- non-crystalline Se-Sb-S-Si (22 at.% Sb, 15 at.% S and 14 at.% Si, balance Se): ML-HSE06 (remark: a learned potential made the glass) estimated gap without tail states 2.42 eV
- non-crystalline Hf24La10.7Zn6.6O34.6N24.1: ML-r2SCAN (remark: a learned potential made the glass) static dielectric constant 23.4
- Pt in W at 400 K: ML-r2SCAN free energy of segregation to grain boundaries -1.75 eV
- AlP(001)/ScB12 interface: ML-r2SCAN interface energy 1.58 J/m²
- LaZnPO (space group P4/nmm, #129): ML-r2SCAN static dielectric constant 23.1
- Tl2SiSe3 (space group C2/m), at 300 K: ML-r²SCAN+rVV10 isotopically pure lattice thermal conductivity 0.40 W/(m K)
- Zr2Ru5AlSi2 (space group P4/mbm), (110) surface: ML-r2SCAN surface energy 2.51 J/m²
- (001)-oriented V4Ge2C surface (space group Pmma, #51): ML-r2SCAN work function 4.56 eV